Estimates, from a fitted model

Columns: ML-estimated band gap energy [electronvolts]; ML-estimated thermal conductivity k [W/(m K)]
SiGdTe3 | 1.06, 1.06
rhombohedral NaInS0.04O1.96 (R-3m, No. 166) | 3.77, 5.8
Cs8Mn3TeCl18 | 3.32, 0.52
Cs2Ge5Br18 | 3.54, 0.53
Cs2AlGaTe4 | 2.02, 0.72
Sn2YbS1.79Se0.21I3 | 1.37, 0.57
K0.6Na0.2Fe1.6Se2 | 0.69, 1.72
tetragonal BaPr2HgS5 (I4/mcm, No. 140) | 2.24, 0.79
Zn0.9Cd0.1P2 | 2.03, 5.9
MgWPb2S6 (Pnma) | 1.68, 0.80
FeBi(TeO3)3 | 2.43, 1.46
Al0.5Mn0.5N | 1.98, 23.5
NaTaS2 | 1.27, 6.3
Si4B4Ru | 1.63, 21.4
Fe1.5Cr0.5GeO4 | 2.19, 3.22
Ce12C6I17 | 1.80, 1.12
Sn0.7Ca0.3S | 1.27, 0.98
SrYMg3GaO7 | 5.38, 2.88
CsZn4Sc5Te12 | 0.88, 1.00
Be0.1Cd0.9O | 2.61, 4.65
Si8As3Se3S6 | 2.09, 2.36
CuAl0.3Ga0.7Te2 | 1.46, 3.85
NaIr0.85Se0.15O3 | 0.12, 2.89
CsTi1.47W0.53O6 | 3.15, 1.32
Bi2AgHg3I3 | 1.07, 0.359
RuO0.34S1.66 | 1.37, 12.3
Ga2SiTe3 | 1.10, 2.06
Pr0.1La0.9In3S6 | 1.22, 0.90
Ag6NbO5Br | 2.00, 0.53
In0.4Er0.6Ag1.75Sb5.75Se11 | 0.90, 0.54
Zn0.98Cu0.02O | 3.22, 26.2
S4Sn3Zn | 1.56, 0.97